{"formula": "CdGa4Sb4S", "sg": "R3m", "xc": "ML-r2SCAN+rVV10", "predicted direct band gap [eV]": 0.40}